Machine-learning estimates, not calculations

{"formula": "alpha-Al2O3", "sg": "R-3c", "case": "pair made of Al-site Ti and Li at an interstitial site", "xc": "ML-estimated DFT-HSE06", "Eb (positive if bound) for neutral pair from neutral constituents [eV]": 2.76}
{"formula": "4H-SiC", "sg": "P6_3mc", "case": "pair made of C-site Ba and C-site Mg", "xc": "ML-predicted DFT-HSE06", "Eb (positive if bound) for Ba_C⁺ + Mg_C⁰ ⇌ (Ba_C–Mg_C)⁺ [eV]": 2.63}
{"formula": "polar orthorhombic HfO2", "sg": "Pca2_1", "case": "pair made of Hf-site Ca and Hf-site Lu", "xc": "estimated DFT-HSE06", "remark": "shallow levels aren't counted", "(2+/+) defect level below the bottom of the conduction band [eV]": 5.73}